Estimated by a model fitted to DFT

We ran ML-HSE06 on In on C's site next to a vacancy of C in 4H-SiC (P63mc) and found that its Eb (positive means attraction) for (In(C)–Va(C))²⁻ formed from In(C)¹⁻ + Va(C)¹⁻ is 1.96 eV.
When a F atom occupying an O lattice site neighboring a Li atom occupying a Hf lattice site (F(O)–Li(Hf)) in monoclinic hafnium oxide is calculated with ML-predicted HSE06, the Eb (positive means attraction) for (F(O)–Li(Hf))⁰ formed from F(O)¹⁺ + Li(Hf)¹⁻ is 0.94 eV.
We ran surrogate HSE06 on a F atom occupying an O lattice site neighboring a Sr atom occupying an Al lattice site (F(O)–Sr(Al)) in alpha-alumina (R-3c) and found that its Eb (positive means attraction) for Fermi level at the conduction band minimum is 0.94 eV.